All values below are estimates from a machine-learned model of what the named method would give, not calculations or measurements. Some random noise has been added.

The ML-estimated r²SCAN prediction for the interfacial work of separation (both surfaces relaxed, impurity retained by the one that binds it more strongly) of an overlayer of Rh (111) on CoSi (001) with Si at a dose of 9.4e14 cm^-2 at the buried interface (remark: not checked against measurements) is 2.3 J/m^2.
With exchange and correlation described by ML-estimated HSE, the binding energy of the complex (neutral pair from neutral constituents, positive if bound) for Al on Ge's site next to interstitial Ta in zinc-blende SiGe (F-43m, an ordered alloy) is 1.42 eV.
With ML-estimated r²SCAN, the bulk-to-interface transfer energy (dopant energy at the best interface site minus that in the semiconductor) for an extra Zn atom between lattice sites at the junction of Mg0.8Al0.2O1.1 and Si (001) (remark: an idealized interface; a learned potential made the glass) is -0.1 eV.
Estimated association energy (neutral defects, energy cost of separating the pair) for the complex formed by a chlorine-for-oxygen substitution and an oxygen interstitial in magnesium oxide (ML-estimated HSE): 3.5 eV.
Our ML-estimated HSE estimate of the binding energy of the complex (neutral defects, energy released on pairing) for interstitial F next to interstitial Pt in wurtzite GaN (P63mc) is 3.14 eV.
ML-estimated HSE predicts the pairing energy (neutral pair from neutral constituents, > 0 is attractive) for a fluorine–yttrium defect pair (F_i–Y_Si) in diamond cubic Si to be about 2.08 eV.
Checked the ML-estimated r²SCAN relaxed separation energy per unit area for the Ta (110)/corundum-structured Al2O3 (11-20) interface after the addition of 5.6e14 B atoms per square centimetre (remark: not checked against measurements) and got about 1.5 J/m^2.
The interfacial work of separation (both surfaces relaxed, impurity retained by the one that binds it more strongly) that ML-estimated r2SCAN+rVV10 assigns to the Sn (100)/HfSi2 (111) junction incorporating 1.00 ML of H (remark: this method has passed no lab check, and failed one on pairs that react) is about 0.68 J/m^2.
In the case of Pb (001)/NiSi (011) with C at a coverage of 0.88 ML between film and substrate (remark: this method has passed no lab check, and failed one on pairs that react), the work of separation from ML-estimated r2SCAN+rVV10 is 0.8 J/m^2.
For the total binding energy (energy released on assembling the neutral cluster from isolated neutral defects) for a vacancy whose nearest neighbours include one Mg and three P in diamond cubic Si (Fd-3m), the ML-estimated HSE value is 7.9 eV.
